Surrogate-model predictions

Task: estimate the estimated r2SCAN+rVV10 result for a film of cubic HfIr₃(100) on cubic HoMg(100).
Answer: ideal work of separation 4.8 J/m²

Q: What does estimated r2SCAN+rVV10 give for a film of trigonal Ta₂C(0001) on cubic ScPt(111)?
A: The ideal work of separation is 3.8 J/m².